the interface between Sb(0001) and rutile-structured TiO₂(101) was studied in ML-r²SCAN+rVV10 (remark: this method failed a lab check), where its work of separation (WoS) equals 0.30 J m⁻².

Within ML-r²SCAN+rVV10, Cr(110) on CaCO3(10−14) (calcite structure) (remark: this method failed a lab check) is found to have a work of separation (WoS) of 0.92 J m⁻².

the interface between Sb(0001) and VC(110) was studied in ML-r²SCAN+rVV10 (remark: this method failed a lab check), where its work of separation (WoS) equals 1.72 J m⁻².

the interface between Cu(111) and VB(111) was studied in ML-r²SCAN+rVV10 (remark: this method failed a lab check), where its work of separation (WoS) equals 3.76 J m⁻².

Pb(111) on CaTiO3(001) (orthorhombic perovskite structure) was studied in ML-r²SCAN+rVV10 (remark: this method failed a lab check), where its work of separation (WoS) equals 0.48 J m⁻².

Bi(0001) on ZrO2(210) (polar orthorhombic hafnia structure) was studied in ML-r²SCAN+rVV10 (remark: this method failed a lab check), where its work of separation (WoS) equals 0.48 J m⁻².

the interface between Pd(001) and W₂C(111) was studied in ML-r²SCAN+rVV10 (remark: this method failed a lab check), where its work of separation (WoS) equals 4.18 J m⁻².

Within ML-r²SCAN+rVV10, the interface between Mg(0001) and NbO(110) (remark: this method failed a lab check) is found to have a work of separation (WoS) of 2.11 J m⁻².

Within ML-r²SCAN+rVV10, the interface between Ce(001) and Y₂SiO₅(1̄11) (remark: this method failed a lab check) is found to have a work of separation (WoS) of 1.42 J m⁻².

the interface between Cu₃Au(111) and Ti₂N(110) was studied in ML-r²SCAN+rVV10 (remark: this method failed a lab check), where its work of separation (WoS) equals 3.07 J m⁻².

Within ML-r²SCAN+rVV10, the interface between Cd(0001) and ZrSi(210) (remark: this method failed a lab check) is found to have a work of separation (WoS) of 1.47 J m⁻².

Within ML-r²SCAN+rVV10, the interface between Au(111) and HfSi₂(111) (remark: this method failed a lab check) is found to have a work of separation (WoS) of 2.27 J m⁻².

NiAl(110) on MoC(10−11) (tungsten carbide structure) was studied in ML-r²SCAN+rVV10 (remark: this method failed a lab check), where its work of separation (WoS) equals 3.22 J m⁻².

the interface between TiAl(101) and V-terminated VB₂(0001) was studied in ML-r²SCAN+rVV10 (remark: this method failed a lab check), where its work of separation (WoS) equals 4.66 J m⁻².

Within ML-r²SCAN+rVV10, the interface between Sc(0001) and corundum-structured Al₂O₃(011̄2) (remark: this method failed a lab check) is found to have a work of separation (WoS) of 2.21 J m⁻².

Within ML-r²SCAN+rVV10, the interface between Ca(111) and SrO(110) (remark: this method failed a lab check) is found to have a work of separation (WoS) of 1.36 J m⁻².

Within ML-r²SCAN+rVV10, the interface between CuZn(110) and PbWO₄(101) (remark: this method failed a lab check) is found to have a work of separation (WoS) of 0.52 J m⁻².

Within ML-r²SCAN+rVV10, the interface between Zn(0001) and LiF(001) (remark: this method failed a lab check) is found to have a work of separation (WoS) of 0.28 J m⁻².

Within ML-r²SCAN+rVV10, the interface between CuZn(110) and OsO₂(110) (remark: this method failed a lab check) is found to have a work of separation (WoS) of 2.02 J m⁻².

Within ML-r²SCAN+rVV10, the interface between CuPd(110) and NaF(001) (remark: this method failed a lab check) is found to have a work of separation (WoS) of 0.46 J m⁻².

Within ML-r²SCAN+rVV10, the interface between Ag(001) and Al-terminated Ti₂AlC(0001) (remark: this method failed a lab check) is found to have a work of separation (WoS) of 2.36 J m⁻².

Within ML-r²SCAN+rVV10, TiN(001) on Re-ended ReB2(0001) (rhenium diboride structure) (remark: this method failed a lab check) is found to have a work of separation (WoS) of 2.80 J m⁻².

Within ML-r²SCAN+rVV10, the interface between CuAu(101) and MgWO₄(010) (remark: this method failed a lab check) is found to have a work of separation (WoS) of 0.59 J m⁻².

Within ML-r²SCAN+rVV10, Pd(111) on V2C(111) (ζ-Fe2N structure) (remark: this method failed a lab check) is found to have a work of separation (WoS) of 4.08 J m⁻².

RuAl(110) on ZrSiO4(100) (zircon structure) was studied in ML-r²SCAN+rVV10 (remark: this method failed a lab check), where its work of separation (WoS) equals 1.09 J m⁻².

the interface between Ta(110) and RhSi(001) was studied in ML-r²SCAN+rVV10 (remark: this method failed a lab check), where its work of separation (WoS) equals 4.32 J m⁻².

Within ML-r²SCAN+rVV10, the interface between W(110) and RuO₂(110) (remark: this method failed a lab check) is found to have a work of separation (WoS) of 3.93 J m⁻².

the interface between Au(001) and Ti₂N(111) was studied in ML-r²SCAN+rVV10 (remark: this method failed a lab check), where its work of separation (WoS) equals 2.93 J m⁻².

CuZn(110) on Na2O(110) (antifluorite structure) was studied in ML-r²SCAN+rVV10 (remark: this method failed a lab check), where its work of separation (WoS) equals 1.13 J m⁻².

Within ML-r²SCAN+rVV10, the interface between Pb(001) and Pd₂Si(112̄1) (remark: this method failed a lab check) is found to have a work of separation (WoS) of 1.55 J m⁻².

Within ML-r²SCAN+rVV10, CuAu(101) on CaO(001) (rock salt structure) (remark: this method failed a lab check) is found to have a work of separation (WoS) of 0.86 J m⁻².

Within ML-r²SCAN+rVV10, the interface between Ca(001) and YF₃(001) (remark: this method failed a lab check) is found to have a work of separation (WoS) of 0.90 J m⁻².